ScI2Cl (C2/m) by ML-r²SCAN+rVV10 shifted to the HSE06 gap -> refractive index at 589 nm 2.20